In place of calculations or measurements, all entries below give a machine-learned model's estimate of what the named method would yield. Some random noise has been added.

Within the ML-HSE06 approximation, the binding energy (positive if they attract) (between neutral defects) for Ru in an interstitial position neighboring a substitutional Zn dopant in diamond-cubic germanium takes the value about 1.7 eV.
At the ML-r2SCAN+rVV10 level, the film-substrate work of separation (including relaxation, with the impurity remaining on the surface where it is more stable) for Ag(001) on Ta-terminated 211 MAX-type Ta2AlC(0001) with H at an areal density of 9.2 nm^-2 where the two meet (remark: this method has passed no lab check, and failed one on pairs that react) is 1.9 J/m².
Going by ML-r2SCAN+rVV10, the relaxed adhesion energy (work per area to split the interface, minimized over which surface keeps the impurity) for the Mo(110)-on-rock salt-type LiF(001) interface carrying a sheet density of 3.2e14 H atoms per cm² (remark: this method failed a lab check: a work of adhesion's change between two substrates) should be 0.3 J/m².
What does ML-HSE06 give for the association energy (neutral defects, positive if bound) of substitutional tin adjacent to interstitial nickel in diamond-cubic Ge (Fd-3m)? about 0.34 eV.
Question: For As on N's site next to interstitial Sc in h-BN (P63/mmc), what is the binding energy for neutral pair from neutral constituents (positive means attraction) in ML-HSE06? Answer: 1.1 eV.
The binding energy (positive if they attract) (between neutral defects) obtained with ML-HSE06 for Mg on Zn's site next to Si on Zn's site in zinc-blende ZnSe (F-43m) is 0.7 eV.
Entry for the Hf–Ta complex (HfSi–TaSi) in elemental silicon-I: ML-HSE06 binding energy (positive if they attract) (between neutral defects) = 2.54 eV.
Applied to an extra Zr atom between lattice sites sitting between the Fe (bcc) film and the Ge(110) surface (remark: an idealized interface), ML-r2SCAN gives the solute segregation energy (energy with the dopant at its preferred interface site less that with it in the semiconductor) as -2.8 eV.
We report the ML-HSE06 E_bind for neutral defects (energy released on pairing) for the molybdenum interstitial next to the tantalum interstitial in α-Ge as about 1.1 eV.
For Ta incorporated on the Zn sublattice complexed with a vanadium interstitial in zinc-blende ZnTe, we find the ML-HSE06 E$_{b}$ for neutral pair from neutral constituents (positive = bound) to be 2.0 eV.
Based on ML-r2SCAN, the interface segregation energy for substitutional N on the Si site located at the Si(100)/a-Ho2Si2O7 boundary (remark: an idealized interface; a learned potential made the glass) is estimated at -2.0 eV.
The ML-r2SCAN prediction for the energy of segregation (dopant at the optimal interface site minus dopant in the semiconductor) of the Mo3Si (A15)/Si(110) interface with one Au atom in an interstitial position (remark: an idealized interface) is -2.6 eV.
The ML-r2SCAN interfacial work of separation (both surfaces relaxed, impurity retained by the one that binds it more strongly) for molybdenum disilicide-type WSi2(001) coated with Cu(111), with F at an areal density of 13.4 nm^-2 at the boundary (remark: not checked against measurements) is 0.33 J/m².
The ML-r2SCAN relaxed work of separation (cost per unit area of detaching the film, with the impurity on the more favourable face) for Sb(0001) deposited over a sheet density of 1.1e15 Si atoms per cm² on tugarinovite-type MoO2(010) (remark: not checked against measurements) is 0.3 J/m².
For an interface between a-Zr0.6Tm0.4O1.54N0.17 and Si(100) containing a substitutional Mg atom (remark: an idealized interface; a learned potential made the glass), the ML-r2SCAN energy of segregation (dopant at the optimal interface site minus dopant in the semiconductor) is -6.2 eV.
For the segregation energy (energy change on moving the dopant from inside the semiconductor to its most stable interface site) for the Nb interstitial at the interface that Si(100) forms with PdGe (remark: an idealized interface), the ML-r2SCAN value is -1.5 eV.
If you need the bulk-to-interface segregation energy for H at an interstitial site at the junction of Ti3Rh5 and Si(110) (remark: an idealized interface), ML-r2SCAN gives -1.4 eV.
In the ML-r2SCAN+rVV10 description of Ag(001) on rutile-type SnO2(110) with 12.8 O atoms per square nanometre where the two meet (remark: this method failed a lab check: a work of adhesion's change between two substrates), the relaxed adhesion energy (work per area to split the interface, minimized over which surface keeps the impurity) is 1.43 J/m².
